These calculated values have been blurred a little, so none is exact

When the Y_Al-Zr_Al complex in α-Al2O3 is calculated with approximate HSE06, the binding energy (positive if they attract) (Fermi level at mid-gap) is 0.71 eV.

We ran approximate HSE06 on the La_Hf substitutional defect directly beside substitutional Ba on the Hf site in monoclinic HfO2 (remark: the host may rearrange around Ba_Hf–La_Hf(-1)) and found that its -1/-3 charge-state transition energy above the VBM is 1.5 eV.

We ran approximate HSE06 on Sn occupying one Ga site adjacent to S substituting for O in beta-Ga2O3 (C2/m) and found that its complex binding energy for total charge +1 is -0.34 eV.

When an extra, interstitial N atom in 4H-SiC is calculated with approximate HSE06 (remark: N_i can rearrange into a lower defect), the +1/0 level, VBM-referenced is 1.3 eV.

When the first-neighbour pair formed by an interstitial H atom and Mg occupying one Si site in quartz (SiO2) (P3221) is calculated with approximate HSE06 (remark: the host may rearrange around Mg_Si–H_i(+1); the host may rearrange around Mg_Si(0)), the binding energy of the pair in charge state +1 is 1.64 eV.

When the B_Si-Bi_Si complex in silicon is calculated with approximate HSE06, the binding energy (positive if they attract) (B_Si(-1) + Bi_Si(+1) → B_Si–Bi_Si(0)) is 0.59 eV.